Surrogate-model predictions

## tetragonal BaMoO4(001)/orthorhombic K2PtS2(001)
ML-estimated r2SCAN+rVV10 results
interfacial work of separation: 0.29 J/m2

## tetragonal Nb3B2(110)/cubic ZnSe2(110)
ML-estimated r2SCAN+rVV10 results
remark: this method failed a lab check: work of separation
interfacial work of separation: 3.55 J/m2

## tetragonal FePt(001)/tetragonal Ba2Nb5O9(001)
ML-estimated r2SCAN+rVV10 results
interfacial work of separation: 1.95 J/m2

## α-Ga(111)/monoclinic NdS2(100)
ML-estimated r2SCAN+rVV10 results
remark: this method failed a lab check: work of separation
interfacial work of separation: 0.94 J/m2